# Predictions of a model fitted to DFT for known or invented materials

Calculations on KZr3O2 (C2/m) with ML-HSE06 yield an estimated energy gap of 0.00 eV.